Estimated by a model fitted to DFT

With ML-estimated HSE06, we obtain for the nearest-neighbour pair of the Zn_Si substitutional defect and substitutional Au on the Si site in 4H-SiC (remark: shallow levels aren't counted) a transition level above valence band (-1/-2) of 1.2 eV.
Calculations on As occupying one N site adjacent to the F_i defect in wurtzite GaN (P63mc) with ML-predicted HSE06 (remark: shallow levels aren't counted) yield a transition level above valence band (+2/+1) of 0.61 eV.